Estimates, from a fitted model

For each compound: ML-estimated smallest direct gap [eV]; ML-estimated bulk modulus [GPa]; ML-estimated band gap [eV]; ML-estimated Debye temperature [K]
Li₅Y₃ReN₇: 2.17 100 1.8 505
BiSH: 1.37 28 1.1 165
RbBaAs₀.₉₉P₀.₀₁S₄ (Pnma, orthorhombic): 3.03 21 2.9 185
Sc₃TlS₅: 2.40 64 1.8 308
Ba₃Ag₂Ge₂S₈: 2.98 44 2.7 238
Ge₀.₁₅Si₀.₈₅C: 4.15 220 2.8 1021
Ge0.94In0.06S (Pnma): 1.57 34 1.6 262
GeS₃: 3.08 14 2.7 217
TlGeCuS3 (Cmcm): 1.95 36 1.8 215
AgIn₀.₉Sn₀.₁S₂: 1.88 52 2.0 205
Cs₃Ni₃PSe₆: 1.38 21 1.0 145
Al₄SnC₄: 2.55 150 1.9 622
TiBaN2: 1.85 100 1.6 381
Ge₀.₅₅Sn₀.₄₅Se: 1.01 37 1.0 197
NdMoN₃: 1.99 170 1.2 434
In3B2N5: 2.74 170 2.2 488
Ga1.76Fe0.24O3: 4.00 200 3.6 562
Cs₂AgBiBr₂.₀₃I₃.₉₇: 2.15 20 2.0 123
Ag₂BiBr₅: 2.59 21 2.3 121
Al₀.₄₁Tl₁.₅₉O₃: 1.34 170 2.3 307
ordered Mg₀.₇₅Cd₀.₂₅O: 4.93 150 4.6 640
GeS₀.₉Se₀.₁: 1.57 36 1.5 267
SN₂: 4.34 9 4.2 209
BaV3Se4 (P-43m): 1.12 54 0.73 247